These calculated values have been blurred a little, so none is exact.

For a system consisting of V_Pt-mediated Si_Pt diffusion in Pt (remark: The final single points moved r2SCAN's barrier by -0.10 eV, so it depends on the k-points, or on which electronic state a run finds), the approximate DFT (r2SCAN) activation energy for diffusion is 1.00 eV.
We report the approximate DFT (r2SCAN) activation energy for diffusion for V_Pt-mediated Ag_Pt diffusion in Pt as 1.88 eV.
The activation energy for diffusion for V_Ta-mediated Au_Ta diffusion in bcc Ta, according to approximate DFT (r2SCAN), is about 4.67 eV.
Approximate DFT (r2SCAN) predicts the activation energy for diffusion for V_Nb-mediated Ga_Nb diffusion in Nb to be 3.2 eV.
The entry for V_Nb-mediated Mg_Nb diffusion in Nb records the approximate DFT (r2SCAN) activation energy for diffusion as about 2.6 eV.
Turning to V_Rh-mediated Zn_Rh diffusion in Rh, the approximate DFT (r2SCAN) activation energy for diffusion amounts to about 3.88 eV.
What does approximate DFT (r2SCAN) give for the activation energy for diffusion of V_Ti-mediated Al_Ti diffusion in hcp Ti? about 3.33 eV.
For V_Ta-mediated Ge_Ta diffusion in bcc Ta, we find the approximate DFT (r2SCAN) activation energy for diffusion to be 3.29 eV.
